{"compound": "HfS2", "space_group": "P63/mmc", "system": "Mo on Hf's site, in the growth that favours it most", "method": "ML-r2SCAN+rVV10 with HSE06 band edges", "remark": "further charges may be stable", "formation energy with Fermi level in mid gap [eV]": 1.08}
{"compound": "La2NbW3Ag4", "space_group": "P-4m2", "method": "ML-r²SCAN", "shear modulus [GPa]": 32.1}
{"compound": "Na4TeO5", "space_group": "P42/mnm", "system": "(100) surface", "method": "ML-r²SCAN", "ionization energy [eV]": 4.54}
{"compound": "(211)-oriented Co2SiTc surface", "space_group": "No. 74", "method": "ML-RPBE", "adsorption energy of H by RPBE [eV]": -0.57}